These notes report only estimates from a machine-learned model of what the named methods would give, not calculations or measurements. Some random noise has been added.

Result for the 1NN complex of a vacancy on the N sublattice with Ru on the N sublattice in Si2N2O, ML-predicted HSE06 level, pair binding energy (energy of the isolated neutral defects minus that of the neutral pair): 2.73 eV.
For a single Al adatom paired with a single Na adatom at nearest-neighbour distance in monolayer WS2, the neutral-state binding energy at the ML-predicted HSE06 level of theory is about 1.4 eV.
The ML-predicted HSE06 pair binding energy for the 1NN complex of As substituting for Ca with interstitial Co in fluorite CaF2 (remark: all defects neutral) is 2.77 eV.
The entry for SnO (P4/nmm) containing a vacant Sn site and Cd occupying one Sn site as nearest neighbours (remark: all defects neutral) records the ML-predicted HSE06 binding energy as about 0.5 eV.
Based on ML-predicted HSE06, the neutral-state binding energy for O at an interstitial site adjacent to a single Sc interstitial in ZnS (F-43m) is estimated at 4.62 eV.
Entry for Hf0.5Zr0.5O2 in hafnia's polar orthorhombic form, with Hf and Zr in alternate (001) planes containing one Ti atom in an interstitial position and an extra Ag atom between lattice sites as nearest neighbours: ML-predicted HSE06 neutral-pair binding energy = 0.46 eV.
The entry for Na substituting for Cu next to H substituting for O in Cu2O (Pn-3m) records the ML-predicted HSE06 defect-pair binding energy (all species neutral, positive for attraction) as about -0.09 eV.
The ML-predicted HSE06 data give the binding energy (separated minus paired, all defects neutral) for a single Ta interstitial in the first coordination shell of substitutional In on the Ce site in fluorite CeO2 as about 2.0 eV.
What does ML-predicted HSE06 give for the binding energy (neutral pair relative to its separate neutral parts, positive if bound) of F substituting for O paired with an extra Fe atom between lattice sites at nearest-neighbour distance in wurtzite BeO? 0.5 eV.
According to ML-predicted HSE06, the pair binding strength (energy by which the neutral pair lies below its separate neutral constituents) for Ge at a site normally held by Si next to an interstitial Ag atom in Si2N2O (Cmc21) equals about 0.6 eV.
Modelling the nearest-neighbour pair of an interstitial Cr atom and the Se-on-As substitution in zinc-blende AlAs (remark: all defects neutral) with ML-predicted HSE06, one finds that the pairwise binding energy is 0.6 eV.
For the W monovacancy and a single Ti atom replacing W on neighbouring sites in bulk 2H-WS2, the neutral-pair binding energy expected from ML-predicted HSE06 is 0.6 eV.
Within ML-predicted HSE06, the binding energy (energy released when two neutral defects form a neutral pair) for a single Li interstitial directly beside an extra B atom between lattice sites in zinc-blende BAs comes to 1.0 eV.
Our ML-predicted HSE06 estimate of the neutral binding energy (referenced to the two isolated neutral defects, positive if pairing is favoured) for a single Ga vacancy and a single Mn atom replacing Ga on neighbouring sites in GaP is 0.7 eV.
The ML-predicted HSE06 data give the neutral complex binding energy for the Al-on-La substitution and the Ni_i defect in adjacent positions in the La2O3 (P-3m1) lattice as 1.81 eV.
For a pair of adjacent defects in monolayer MoSe2 comprising one Nb atom adsorbed on the sheet and a single Cr adatom, the ML-predicted HSE06 pair stabilization energy (energy saved by combining two neutral defects into a neutral complex) is about 1.4 eV.
